Learned estimates of DFT results (not simulated directly):

With ML-r2SCAN meta-GGA, we obtain for K5NaSr2Zn4Ga2H24 in Cmm2 a shear modulus of 14 GPa.